Surrogate-model predictions

When carbon-vacancy-assisted migration of carbon-site molybdenum in 4H-carborundum (q = +1) is calculated with ML-DFT-r2SCAN, the migration barrier is 5.08 eV.
We ran ML-estimated DFT-HSE06 on chromium in an interstitial position complexed with a silicon substitutional on zirconium (Cr(i)–Si(Zr)) in baddeleyite (zirconium(IV) oxide) (remark: shallow levels aren't counted) and found that its transition level above valence band (0/-1) is 4.54 eV.
We ran ML-estimated DFT-HSE06 on a silicon substitutional on oxygen complexed with a nickel substitutional on aluminum (Si(O)–Ni(Al)) in α-aluminum(III) oxide (space group #167) and found that its binding energy (positive if they attract) (Ni_Al(-1) + Si_O(-1) → Ni_Al–Si_O(-2)) is 0.83 eV.
We ran ML-estimated DFT-HSE06 on a magnesium substitutional on gallium complexed with an iron substitutional on gallium (Mg(Ga)–Fe(Ga)) in zinc-blende gallium monoarsenide (space group #216) and found that its binding energy (positive if they attract) (Fe_Ga(0) + Mg_Ga(-1) → Fe_Ga–Mg_Ga(-1)) is 0.05 eV.
We ran ML-estimated DFT-HSE06 on carbon in an interstitial position complexed with a scandium substitutional on gallium (C(i)–Sc(Ga)) in hexagonal gallium mononitride and found that its binding energy (positive if they attract) (Sc_Ga(0) + C_i(+2) → Sc_Ga–C_i(+2)) is 0.34 eV.
We ran estimated DFT-HSE06 on Bi on Si's site next to interstitial Li in diamond cubic Si (space group Fd-3m) (remark: shallow levels aren't counted) and found that its transition level above valence band (+2/+1) is 0.78 eV.
When nitrogen in an interstitial position complexed with a silicon substitutional on zinc (N(i)–Si(Zn)) in InGaZnO4 (indium gallium zinc oxide) (space group #10) (alloy with ordered site occupancy) is calculated with estimated DFT-HSE06, the binding energy (positive if they attract) (Si_Zn(+2) + N_i(-1) → Si_Zn–N_i(+1)) is 1.5 eV.
We ran ML-DFT-HSE06 on Mg on Si's site next to a vacancy of Si in alpha-quartz SiO2 (space group P3221) and found that its binding energy (positive if they attract) (between neutral defects) is 3.58 eV.
When a nitrogen interstitial complexed with a selenium substitutional on nitrogen (N(i)–Se(N)) in wurtzite aluminium nitride is calculated with ML-estimated DFT-HSE06, the binding energy (positive if they attract) (Fermi level at mid-gap) is 0.97 eV.
We ran surrogate DFT-HSE06 on an oxygen interstitial complexed with an aluminum substitutional on hafnium (O(i)–Al(Hf)) in o-hafnium(IV) oxide (space group #29) (remark: shallow levels aren't counted) and found that its transition level above valence band (+2/+1) is 0.69 eV.
When hydrogen in an interstitial position complexed with a zinc substitutional on zirconium (H(i)–Zn(Zr)) in HfZrO4 (hafnium zirconate) (space group #7) (alloy with ordered site occupancy) is calculated with ML-DFT-HSE06, the binding energy (positive if they attract) (Zn_Zr(0) + H_i(+1) → Zn_Zr–H_i(+1)) is 0.65 eV.
We ran surrogate DFT-r2SCAN on interstitial tellurium (Te(i)) diffusion in zinc-blende ZnS (q = 0) and found that its migration barrier is 0.68 eV.